These calculated values have been blurred a little, so none is exact

monoclinic HfO2 (P21/c), F(O)-H(i) associate by approximate HSE06 → charge-state transition level (0/2−) referenced to the VBM 5.81 eV
Ga1 N1, Li(Ga)-Si(Ga) associate by approximate HSE06 → charge-state transition level (+/0) referenced to the VBM 0.55 eV
Al1 N1, Ca(Al)-O(N) associate by approximate HSE06 → charge-state transition level (+/0) referenced to the VBM 0.27 eV
α-Al2O3 (R-3c), C(Al)-Ca(Al) associate by approximate HSE06 (remark: C_Al–Ca_Al(-4) has rearranged away from the named sites; the host may rearrange around C_Al–Ca_Al(-4); C_Al–Ca_Al(-4) may not be converged) → charge-state transition level (3−/4−) referenced to the VBM 7.5 eV